{"compound": "Nb₂AuS₄", "space_group": "P3m1, trigonal", "method": "ML-r²SCAN+rVV10", "estimated band gap [eV]": 0.00}
{"compound": "KSc3Se4", "space_group": "P63/mmc", "method": "ML-r²SCAN+rVV10", "energy of formation [eV/atom]": -1.87}